A fitted model's guesses for real and hypothetical materials (not first-principles results).

We ran ML-r²SCAN with hybrid band edges on Nb0.6N0.4O2.1 in contact with 4H-SiC (remark: a learned potential made the glass; this method failed a lab check) and found that its electron barrier is -0.1 eV.
When Tb0.7Si0.3O0.66N0.66 in contact with tungsten disulfide monolayer is calculated with ML-r²SCAN with hybrid band edges (remark: a learned potential made the glass; this method failed a lab check; 4f levels left out), the electron barrier is 2.2 eV.
When Si0.9Hf0.1O2 in contact with gallium phosphide is calculated with ML-r²SCAN with hybrid band edges (remark: a learned potential made the glass; this method failed a lab check), the electron barrier is 3.3 eV.
When Si0.8Zr0.2O2 in contact with silicon is calculated with ML-r²SCAN with hybrid band edges (remark: a learned potential made the glass; this method failed a lab check), the electron barrier is 2.6 eV.
We ran ML-r²SCAN with hybrid band edges on amorphous Nb0.6Hf0.4O2.3 on GaN (remark: a learned potential made the glass; this method failed a lab check) and found that its electron barrier is 1.0 eV.
We ran ML-r²SCAN with hybrid band edges on La0.9Sr0.1O1.45 in contact with InAlAs2 (remark: a learned potential made the glass; this method failed a lab check) and found that its electron barrier is 1.7 eV.
When amorphous Tb0.7Hf0.3O1.65 on GaN is calculated with ML-r²SCAN with hybrid band edges (remark: a learned potential made the glass; this method failed a lab check; 4f levels left out), the electron barrier is 1.5 eV.
When Ti0.6Ga0.4O1.8 in contact with molybdenum disulfide monolayer is calculated with ML-r²SCAN with hybrid band edges (remark: a learned potential made the glass; this method failed a lab check), the electron barrier is 0.9 eV.
When Ti0.9Dy0.1O1.95 in contact with 4H-SiC is calculated with ML-r²SCAN with hybrid band edges (remark: a learned potential made the glass; this method failed a lab check; 4f levels left out), the electron barrier is -0.4 eV.
When amorphous La2O3 on InGaAs2 is calculated with ML-r²SCAN with hybrid band edges, after melting in r²SCAN (remark: this method failed a lab check), the electron barrier is 2.7 eV.
When amorphous Ge0.6Mg0.4O1.37N0.15 on Ge is calculated with ML-r²SCAN with hybrid band edges (remark: a learned potential made the glass; this method failed a lab check), the electron barrier is 1.4 eV.
When amorphous La2O3 on SiGe is calculated with ML-r²SCAN with hybrid band edges (remark: a learned potential made the glass; this method failed a lab check), the electron barrier is 2.1 eV.
When Tm0.7Hf0.3O1.2N0.3 in contact with gallium nitride is calculated with ML-r²SCAN with hybrid band edges (remark: a learned potential made the glass; this method failed a lab check; 4f levels left out), the electron barrier is 1.3 eV.
When amorphous Be0.6La0.4O0.87N0.22 on GaN is calculated with ML-r²SCAN with hybrid band edges (remark: a learned potential made the glass; this method failed a lab check), the electron barrier is 1.5 eV.
We ran ML-r²SCAN with hybrid band edges on amorphous Si0.7Mg0.3O1.7 on monolayer MoS2 (remark: a learned potential made the glass; this method failed a lab check) and found that its electron barrier is 2.9 eV.
We ran ML-r²SCAN with hybrid band edges on Si0.8La0.2O1.16N0.5 in contact with germanium (remark: a learned potential made the glass; this method failed a lab check) and found that its electron barrier is 3.3 eV.
When Ge0.9Zr0.1O2 in contact with gallium nitride is calculated with ML-r²SCAN with hybrid band edges (remark: a learned potential made the glass; this method failed a lab check), the electron barrier is 1.1 eV.
When B0.9Si0.1O1.13N0.28 in contact with gallium nitride is calculated with ML-r²SCAN with hybrid band edges (remark: a learned potential made the glass; this method failed a lab check), the electron barrier is 4.4 eV.
When AlLaO3 in contact with molybdenum ditelluride monolayer is calculated with ML-r²SCAN with hybrid band edges (remark: a learned potential made the glass; this method failed a lab check), the electron barrier is 2.7 eV.
When amorphous ZrSi on InP is calculated with ML-r²SCAN with hybrid band edges (remark: a learned potential made the glass; this method failed a lab check), the electron barrier is 1.3 eV.
When Zr0.7La0.3O1.85 in contact with Ga2AsSb is calculated with ML-r²SCAN with hybrid band edges (remark: a learned potential made the glass; this method failed a lab check), the electron barrier is 2.2 eV.
When Nb0.9Mg0.1O1.43N0.61 in contact with silicon is calculated with ML-r²SCAN with hybrid band edges (remark: a learned potential made the glass; this method failed a lab check), the electron barrier is -0.1 eV.
When Si0.9Ta0.1O1.76P0.2 in contact with 4H-SiC is calculated with ML-r²SCAN with hybrid band edges (remark: a learned potential made the glass; this method failed a lab check), the electron barrier is 2.9 eV.
When scandium oxide in contact with germanium is calculated with ML-r²SCAN with hybrid band edges, after melting in r²SCAN (remark: this method failed a lab check), the electron barrier is 2.6 eV.